orthorhombic BaCa$_{3}$Te$_{2}$S$_{3}$O$_{14}$ in No. 44 | ML-DFT (r2SCAN) | electronic permittivity by r2SCAN: 3.12
AgZnVO4 in P1 | ML-hybrid DFT (HSE06) | predicted band gap: 3.62 eV
Sr3Ir2O9 in R-3, temperature: 300 | ML-DFT (r2SCAN) | mean lattice thermal conductivity with one isotope of each element at 300 K by the Boltzmann equation in r2SCAN: 1.34 W/(m K)
KTaO3/LaGa0.5Sc0.5O3 on LaScO3(001) | an ML model of a dielectric-dependent hybrid + SOC (remark: this method failed a lab check) | electron barrier from the first layer into the second: 2.75 eV
CaAu2SiTe4 in I222, (100) surface | ML-r2SCAN+rVV10 | ionization potential: 5.42 eV
scheelite GdVO$_{4}$, migration of the Gd vacancy, ion charge: 3, path: the easiest | ML-HSE06 on a learned potential's paths | migration barrier: 2.89 eV
Ni(001) coating on BP(110) | ML-r2SCAN+rVV10 with HSE06 band edges | electron barrier: 1.40 eV
crystalline MoC on an Al$_{2}$O$_{3}$ substrate | ML-DFT (r2SCAN) (remark: a learned potential made the glass) | unrelaxed work of separation: 1.13 J/m²
glassy In-N-H (22 at.% N and 20 at.% H, balance In, 2.427 g/cc) | ML-DFT (r2SCAN) (remark: a learned potential made the glass) | static dielectric constant: 20.9
monolayer Sb$_{2}$Te$_{3}$/Cd(0001) interface | ML-r2SCAN+rVV10 | unrelaxed work of separation: 0.49 J/m²
Ta2MoC2 in P4mm, (102) surface | ML-DFT (r2SCAN) | surface energy: 2.38 J/m2
tetragonal SrMgRhGe$_{2}$(100) slab in No. 119 | ML-DFT (r2SCAN) | surface energy: 0.97 J/m2
monoclinic CN in No. 8 | ML-DFT (r2SCAN) | shear modulus: 21.7 GPa
Hf3Sn on amorphous HfO2 with 7 O/nm² between them | ML-DFT (r2SCAN) (remark: a learned potential made the glass; this method failed a lab check) | effective work function: 3.55 eV
orthorhombic ZnSrZr$_{2}$SeS$_{5}$ in No. 26 | ML-r2SCANh (remark: without LO-TO splitting) | highest zone-center phonon: 383 cm-1
monoclinic ErP$_{5}$O$_{14}$(001) slab | ML-r2SCAN+rVV10 (remark: 4f levels left out) | ionization potential: 7.66 eV
SrMg5Bi4 in P-3m1, Bi vacancy, in the growth that favours it most | ML-r2SCAN+rVV10 with HSE06 band edges (remark: further charges may be stable) | formation energy with Fermi level in mid gap: 1.58 eV
tetragonal Mg$_{3}$In$_{5}$ in No. 139 | ML-r2SCAN, quasi-harmonic to first order | mean linear thermal expansion at 300 K by r2SCAN: 23.0 10⁻⁶/K
ZnCd7F16 in P-43m | ML-hybrid DFT (HSE06) | predicted band gap: 5.09 eV
Ni3Nb on amorphous Al2O3 | ML-DFT (r2SCAN) (remark: a learned potential made the glass) | unrelaxed work of separation: 1.77 J/m²
Sr$_{2}$Sn(100) [Pnma] covered by BaAg$_{5}$(11$\bar{2}$1) [P6/mmm] | ML-r2SCAN+rVV10 with HSE06 band edges (remark: this method failed a lab check) | electron barrier: 0.26 eV
amorphous Zn49In40Ga11 oxide | ML-r2SCAN+rVV10 (remark: a learned potential made the glass) | Young's modulus: 101 GPa
Mo(110) coating on AlPO$_{4}$(10$\bar{1}$2) | ML-r2SCAN+rVV10 with HSE06 band edges | electron barrier: 2.77 eV
Si(100) [Fd$\bar{3}$m] covered by AgLaOS(102) [P4/nmm], fit 4 | ML-r2SCAN+rVV10 with HSE06 band edges | valence offset (film less substrate): -1.10 eV
orthorhombic W$_{4}$B in No. 63 | ML-r2SCAN+rVV10 | bulk modulus: 338 GPa
Sc2IrCu3P4 in P222 | ML-DFT (r2SCAN) | plasma frequency: 2.42 eV
Be in Rh at 550 K | ML-DFT (r2SCAN) | free energy of segregation to grain boundaries: -0.60 eV
NiSnS3 in P-1, (001) surface | ML-DFT (r2SCAN) | ionization potential: 6.06 eV
RbNa4GeAs3 in P1 | ML-r2SCAN+rVV10 | electron effective mass: 0.67 m_e
InN2 in P-3m1 | ML-DFT (LDA) | shear modulus: 40.9 GPa
monoclinic NiReO$_{4}$ in No. 13 | ML-DFT (r2SCAN) | predicted band gap: 0.05 eV
La$_{0.5}$Bi$_{0.5}$Ga$_{0.5}$In$_{0.5}$O$_{3}$/SrTiO$_{3}$ heterojunction (substrate: Sr$_{0.5}$Pb$_{0.5}$SnO$_{3}$(001)) | an ML model of a dielectric-dependent hybrid + SOC (remark: this method failed a lab check) | hole barrier from the first layer into the second: 0.20 eV